# Estimates from a network trained on simulations for materials that may not exist (not simulated directly)

Within ML-r2SCAN, NiTaSmSbO8 [P-1] is found to have an effective mass of electrons of 3.7 m0.
Within ML-r2SCAN, AcSeF [P4/nmm] is found to have an effective mass of electrons of 0.41 m0.
Within ML-r²SCAN+U, VLuMg14O16 [P4/mmm] is found to have an effective mass of electrons of 0.37 m0.
Within ML-r2SCAN, SnIrTe [Pbca] is found to have an effective mass of electrons of 0.82 m0.
Within ML-r²SCAN+rVV10, C17H16ClN2O2P [P-1] is found to have an effective mass of electrons of 8.1 m0.
AlAsC2O6 [C2/c] was studied in ML-r2SCAN, where its effective mass of electrons equals 2.9 m0.
Bi2Mg2Se6 [P21/c] was studied in ML-r2SCAN, where its effective mass of electrons equals 0.46 m0.
Within ML-r²SCAN+U, yttrium chromite [R3c] is found to have an effective mass of electrons of 1.83 m0.
Within ML-r2SCAN, strontium peroxide [I4/mmm] is found to have an effective mass of electrons of 0.68 m0.
Within ML-r²SCAN+rVV10, C18H18N4O6 [P1] is found to have an effective mass of electrons of 6.8 m0.
Within ML-r²SCAN+rVV10, BiCdSrCs2Sb [P42/m] is found to have an effective mass of electrons of 0.202 m0.
Within ML-r²SCAN+rVV10, In5RbI9Cl [C2/m] is found to have an effective mass of electrons of 0.66 m0.
Sn2PtNiNb2 [I-42d] was studied in ML-r2SCAN, where its effective mass of electrons equals 0.58 m0.
Within ML-r2SCAN, Sc2Ca7O10 [Cmcm] is found to have an effective mass of electrons of 0.93 m0.
Within ML-r²SCAN+rVV10, Ce2PtY6S14 [P1] is found to have an effective mass of electrons of 12.1 m0.
Within ML-r2SCAN, AgCuK8F14 [Pm] is found to have an effective mass of electrons of 14.0 m0.